Surrogate-model predictions for materials that may not exist (not calculations)

Compound	Space group	Functional	Elastic stiffness constant C11 [GPa]
LuMoMg	#74	ML-r2SCAN meta-GGA	144
Sc4Ag3Sn	R-3m	ML-r2SCAN meta-GGA	141
Ca2Ge	P-62m	ML-r2SCAN meta-GGA	76
CaNa₂AuP	#123	ML-r2SCAN meta-GGA	86
CuNi₄Zn₅	#123	ML-r2SCAN meta-GGA	227
PtNiGa	#156	ML-r2SCAN meta-GGA	308
Zr8Co3Rh	P4/mmm	ML-r2SCAN meta-GGA	205
LaRu₂SiC	#63	ML-r2SCAN meta-GGA	258
SrZnNiAs₂	#119	ML-r2SCAN meta-GGA	139
LiSeO₃F	#12	ML-r2SCAN+rVV10	46
AlIrO₄	#109	ML-r2SCAN meta-GGA	515
Mg₃InN₃	#194	ML-r2SCAN meta-GGA	218
C₁₈H₁₈N₈CoO₂	#2	ML-r2SCAN+rVV10	24
ZrFeBiAsO₆	#8	ML-r2SCAN+U	169
Ca₂NiAuGe₂	#4	ML-r2SCAN meta-GGA	116
MgAu₂CoGa₂	#164	ML-r2SCAN meta-GGA	206